# Properties predicted by machine learning

ML-r2SCAN+rVV10 run on Ga(010)–LiF(001) (rock salt type) interface (remark: this method failed a lab check) finished: work of separation = 0.2 J/m²
ML-r2SCAN+rVV10 run on CuPd(110)–B-terminated HfB₂(0001) (aluminium diboride type) interface (remark: this method failed a lab check) finished: work of separation = 4.3 J/m²